Properties predicted by machine learning for materials that may not exist (not simulated directly).

We ran an ML model of a dielectric-dependent hybrid with spin–orbit coupling on the KTaO3/PbSnO3 heterojunction, strained to Ba0.5Pb0.5SnO3 (001) (remark: this method failed a lab check) and found that its E_c(PbSnO3) - E_c(KTaO3) is -0.1 eV.